Estimated by a model fitted to DFT

formula  symmetry  case  functional  remark  result
monoclinic HfO2  -  complex formed by a vanadium interstitial defect and Ta replacing Hf  estimated HSE06  shallow levels aren't counted  E(0/-) - E_VBM 4.84 eV
ordered Hf0.5Zr0.5O2  Pc  O–F complex (O(Hf)–F(O)), an ordered alloy  estimated HSE06  shallow levels aren't counted  E(0/-) - E_VBM 3.02 eV
GaN  -  F–C complex (F(N)–C(Ga))  ML-estimated HSE06  shallow levels aren't counted  E(+/0) - E_VBM 3.17 eV
Si  -  complex formed by a vanadium interstitial defect and a Na interstitial defect  surrogate HSE06  shallow levels aren't counted  E(+/0) - E_VBM 0.92 eV